Estimates for ideal, clean interfaces

{"compound": "orthorhombic CsPbBr3(010)/monoclinic LaTaO4(001)", "method": "estimated r2SCAN+rVV10", "separation work [J/m2]": 0.69}
{"compound": "P2/c MgWO4(110) on P42/mnm CoF2(110)", "method": "estimated r2SCAN+rVV10", "separation work [J/m2]": 0.99}
{"compound": "trigonal CaCd2P2(10-11)/orthorhombic Sr2Sn(001)", "method": "estimated r2SCAN+rVV10", "separation work [J/m2]": 0.92}
{"compound": "Pm-3m FeNi3(111) on P6/mmm BaAg5(0001)", "method": "estimated r2SCAN+rVV10", "separation work [J/m2]": 2.52}